Values estimated by a neural network for known or invented materials (not first-principles results):

| compound | space group | theory | T_Debye [K] |
|---|---|---|---|
| Mg2Au3In | P4/mmm | ML-DFT-r2SCAN | 171 |
| Ni3SbPd3Au | P4mm | ML-DFT-r2SCAN | 270 |
| LaLi3 | Fm-3m | ML-DFT-r2SCAN | 247 |
| Ni5Ga2Al | Cmmm | ML-DFT-r2SCAN | 459 |
| BeAl2InSbO8 | P2_1/c | ML-DFT-r2SCAN | 678 |
| SrNiAuGa5 | Imm2 | ML-DFT-r2SCAN | 283 |
| Ge2Pd | P4/nmm | ML-DFT-r2SCAN | 229 |
| SnRuV2O8 | R3m | ML-r2SCAN+U | 471 |
| Cr2Rh4ZnPd | P4/mmm | ML-DFT-r2SCAN | 415 |
| YCr2Pd9 | P4/mmm | ML-DFT-r2SCAN | 308 |
| CuAsTeO6 | P-31c | ML-r2SCAN+U | 363 |
| SrYAgTe3 | P2_1/m | ML-r2SCAN+rVV10 | 190 |
| Ta2CrAg2 | I4/mmm | ML-DFT-r2SCAN | 279 |
| RaCu9Al4 | Pmm2 | ML-DFT-r2SCAN | 321 |
| W2MnMg9 | P4/mmm | ML-DFT-r2SCAN | 381 |
| Ir5PdAl6 | Immm | ML-DFT-r2SCAN | 394 |
| Cs3In4Se10 | I-42d | ML-r2SCAN+rVV10 | 138 |
| sodium hexafluoroarsenate(V) | Ia-3 | ML-DFT-r2SCAN | 252 |
| Zr5O2N | C2/c | ML-DFT-r2SCAN | 521 |
| NiP2O6 | C2 | ML-r2SCAN+rVV10 | 533 |
| Ga2Sn5TeS7 | C2/c | ML-r2SCAN+rVV10 | 193 |
| Mn4GeC2N | P-6m2 | ML-DFT-r2SCAN | 583 |
| Sm3MgSc3Ga12 | C2/m | ML-DFT-r2SCAN | 346 |
| MgB12N2 | C2/c | ML-DFT-r2SCAN | 1036 |
| Mn3Nb2V4Si3P3C3 | Cm | ML-DFT-r2SCAN | 652 |
| Ti4RhAu | P4/mmm | ML-DFT-r2SCAN | 378 |
| C4H4BrN2O3Rb | P2_1/c | ML-r2SCAN+rVV10 | 263 |
| CoAu2Sn | I4/mmm | ML-DFT-r2SCAN | 184 |
| Hf3GaN | Cmcm | ML-DFT-r2SCAN | 379 |
| Y4ScSi3AgC | Pm | ML-DFT-r2SCAN | 402 |
| LaGaAl4 | I4_1/amd | ML-DFT-r2SCAN | 341 |
| Ta2FeGa9 | P4/mmm | ML-DFT-r2SCAN | 309 |